Surrogate-model predictions

Q: What does ML-predicted HSE06 give for vacancy-assisted N on Si sites (with V_Si), q = +2 in Si (diamond-cubic)?
A: The migration barrier is 2.91 eV.

Q: What does ML-estimated HSE06 give for Mn on Al's site next to a vacancy of Al in wurtzite AlN (remark: shallow levels aren't counted)?
A: The thermodynamic charge transition level (+1/0) from the valence band is 1.44 eV.

Task: estimate the surrogate HSE06 result for a complex of Se at a site normally held by S and P substituting for S at nearest-neighbour separation in bulk 2H-MoS2.
Answer: binding energy for all-neutral constituents -0.04 eV

Task: estimate the ML-HSE06 result for the first-neighbour pair formed by Si occupying one O site and the Si_Hf substitutional defect in monoclinic HfO2 (P21/c) (remark: shallow levels aren't counted).
Answer: 0/-2 charge-state transition energy above the VBM 3.58 eV